Estimated by a model fitted to DFT

Task: estimate the ML-estimated HSE06 result for the Ta_Hf substitutional defect paired with one Ti atom in place of a host Hf atom at nearest-neighbour distance in HfO2 (Pca21).
Answer: binding energy (positive if they attract) (Ta_Hf(-5) + Ti_Hf(-2) → Ta_Hf–Ti_Hf(-7)) -1.21 eV